# Learned estimates of DFT results for possibly hypothetical materials

an ML model of the study of a defect (r2SCAN, against HSE06's band edges) run on ZrTa₂O₇ (Pnna, #52), hydrogen interstitial defect (Hᵢ) (remark: further charges may be stable) finished: ΔEf of the defect at midgap under optimal growth conditions for its formation = -0.18 eV